Properties predicted by machine learning for possibly hypothetical materials (not first-principles results):

We ran ML-r2SCAN meta-GGA on the Sr$_6$Zn$_5$Sn$_{16}$Ir$_9$ (112) surface (No. 63) and found that its surface formation energy is 0.96 J m⁻². When the TiPTe (105) surface (No. 71) is calculated with ML-r2SCAN meta-GGA, the surface formation energy is 0.42 J m⁻². We ran ML-r2SCAN meta-GGA on the (11-20) surface of CdZn7O8 (P3m1) and found that its surface formation energy is 1.03 J m⁻². We ran ML-r2SCAN+rVV10 on the (311) surface of RbBaHgBi (F-43m) and found that its surface formation energy is 0.49 J m⁻².